Neural-network predictions for real and hypothetical materials (not first-principles results):

ML-r2SCAN+rVV10 gives a P6_3/mcm Hf5Si3(0001)/Fd-3m Mg2GeO4(110) stack (remark: this method failed a lab check) a work of separation of 3.72 J/m².
ML-r2SCAN+rVV10 predicts that Ta(110) on Y2SiO5(001) (X2 oxyorthosilicate type) (remark: this method failed a lab check) has a work of separation of 1.51 J/m².